Compound	Symmetry	Case	Theory	Remark	Result
Se45Ge39As16 glass	-	-	ML-r²SCAN+D3	a learned potential made the glass	predicted bandgap without tail states 1.41 eV
LiGaMo2O8	P-1	Li migration by the vacancy mechanism, charge: 2, path: the easiest	ML-r²SCAN+rVV10 on a learned potential's paths	-	diffusion barrier 1.15 eV